ML estimates for materials that may not exist.

crystal & space group & system & functional & result \\
\hline
ZnS3 & P2/m, monoclinic & - & ML-r2SCAN+rVV10 & isotope-pure κph at T = 300 K, averaged over directions (BTE, r2SCAN) 2.6 W/m·K \\
Ba2SiSe4 & Pnma, orthorhombic & at a temperature of 300 K & ML-r2SCAN+rVV10 & isotopically pure lattice thermal conductivity 0.4 W/m·K \\
Ba2CaO2I2 & I4/mmm & at 300 K & ML-r²SCAN & isotopically pure lattice thermal conductivity 2.0 W/m·K \\
RbKOHBr & P2_1/m, monoclinic & at a temperature of 300 K & ML-r²SCAN & isotopically pure lattice thermal conductivity 0.9 W/m·K \\